Y6Ga2Ge4Pt3 (P2/c), (110) surface | ML-RPBE | RPBE adsorption energy of H: -0.49 eV
palladium monosilicide on gallium phosphide (001) | ML-DFT (r2SCAN) | interface energy: 0.89 J m-2
IrSn2 on InGaAs2(110) | ML-DFT (r2SCAN) | interface energy: 0.83 J m-2
glassy Hf0.55Lu0.27Al0.12Si0.06O1.81 | ML-DFT (r2SCAN) (remark: a learned potential made the glass) | static k value: 15.6
rhodium(111) bonded to barium tungstate (101) | ML-r2SCAN+rVV10 (remark: this method failed a lab check) | work of separation: 0.67 J m-2
trigonal Li3GdP2 (P-3m1) | ML-r2SCANh | high-frequency dielectric constant ε∞: 9.4
Ti4CN2 (Cmcm), (001) surface | ML-DFT (r2SCAN) | E_vac − EF: 3.67 eV
amorphous H53N29Si18 at 3.079 g/cm³ | ML-r2SCAN+rVV10 (remark: a learned potential made the glass) | formation energy per atom (E_form): -0.33 eV atom⁻¹